Rough figures, taken from calculations and perturbed at random.

Property: migration barrier (along [0 0 1]); system: Au migration by the interstitial mechanism in Si2N2O (Cmc21, orthorhombic, charge +1); approximate r2SCAN value: 0.42 eV.
For interstitial vanadium diffusion in zinc blende GaP (q = +2, unpaired electrons: 3), the migration barrier (in all three dimensions) at the approximate HSE06 level of theory is about 1.87 eV.
Based on approximate HSE06, the migration barrier (in all three dimensions) for diffusion of C-site N via C vacancies in 3C-SiC (q = +2, unpaired electrons: 1) is estimated at about 5.0 eV.
Approximate r2SCAN migration barrier (in all three dimensions) for diffusion of Ru-site Nb via Ru vacancies in hcp Ru: about 2.37 eV.
We report the approximate r2SCAN migration barrier (within the (0 0 1) plane) for Cr_i diffusion in hexagonal BN (q = +1, unpaired electrons: 5) as about 0.30 eV.
Property: migration barrier (along [1 0 -1]); system: diffusion of Ti-site Ge via Ti vacancies in C54 TiSi2; approximate r2SCAN value: 3.61 eV.
